# Neural-network predictions for real and hypothetical materials (not simulated directly)

GeO₂ [#122], (110) surface, from the bulk band edges by ML-hybrid DFT (HSE06) -> IP 10.84 eV
Ca₆Ru₅Zn [#65] by ML-DFT (r2SCAN) -> intraband plasma frequency 3.44 eV
amorphous ZnNbMgOx (Zn:Nb:Mg = 57:22:21) by ML-r2SCAN+rVV10 (remark: a learned potential made the glass) -> density ρ 5.00 g/cc
NbAs₄Ir₃O₁₂ [#15] by ML-hybrid DFT (HSE06) -> high-frequency relative permittivity 4.99
amorphous Ta62Si19Hf16Ni3 oxide by ML-r2SCAN+rVV10 (remark: a learned potential made the glass) -> density ρ 6.75 g/cc
K₆FeSb₅S₁₂ [#5] by ML-hybrid DFT (HSE06) -> estimated energy gap 2.02 eV
In(101) on a MgAl₂O₄(001) substrate by ML-r2SCAN+rVV10 (remark: this method failed a lab check) -> work of separation W_sep 0.44 J/m²
amorphous Si66Ta25Zr9 oxide by ML-r2SCAN+rVV10 (remark: a learned potential made the glass) -> density ρ 3.81 g/cc